Estimated by a model fitted to DFT

Compound & Symmetry & System & Functional & Migration barrier [eV] \\
\hline
HfO₂ (hafnium oxide) & P2₁/c & interstitial P (Pᵢ) diffusion, monoclinic, +3 charge state & estimated HSE & 2.61 \\